Estimates, from a fitted model

# ML-estimated low-frequency dielectric constant; ML-estimated θ_D [kelvins]
CaSeO₃: 9.1, 381
Nb₂GeO₆: 55, 455
PbTi₀.₁Te₀.₉O₃: 34.1, 220
BaTlAsS₃: 16.1, 171
CoNa₄F₆: 5.9, 427
Na5Al2SnSb5: 16.5, 197
Sr₅Ta₀.₉Nb₃.₁O₁₅: 40.4, 424
Rh₂NbNaO₆: 16.7, 459
FeCeO₃: 28.3, 448
IrCS₃: 9.2, 251
La₃Sr₃N₅: 34.8, 304
Nb₂PbMgO₈: 21.1, 424
SeBr₆: 6.9, 119
YHWO₅: 13.9, 383
Sn₀.₉₂Ge₀.₀₈As₂: 35.4, 230
Fe₂InO₄: 15.6, 449
BiVBa₄O₈: 20.9, 261
CaSnSi₃O₉: 7.5, 590
ZnCa₂SeO₆: 13.4, 471
LaKSb₂O₇: 15.0, 429
LiMg₀.₈₆Zn₀.₁₄PO₄: 7.2, 670
TaNdBa₂S₆: 37.4, 244
MgLa₂SiTe₆ [P2₁/c, No. 14]: 17.9, 191
CeB₄H₂Se₈Cl: 8.1, 207